These calculated values have been blurred a little, so none is exact

At the approximate hybrid DFT (HSE06) level, F on O's site next to Si on Ge's site in rutile GeO2 [P42/mnm] shows an association energy for Fermi level at the conduction band minimum (positive = bound) of 0.09 eV. According to approximate hybrid DFT (HSE06), a Sn dopant on a Hf site adjacent to a Sc dopant on a Hf site (SnHf–ScHf) in monoclinic HfO2 [P2_1/c, monoclinic] has an association energy for Sc_Hf′ + Sn_Hf′′ -> (Sc_Hf-Sn_Hf)′′′ (positive = bound) of 0.16 eV. At the approximate hybrid DFT (HSE06) level, a C vacancy adjacent to a Sc dopant on a Si site (VC–ScSi) in 4H-SiC shows an association energy for Fermi level in the middle of the gap (positive = bound) of 2.68 eV.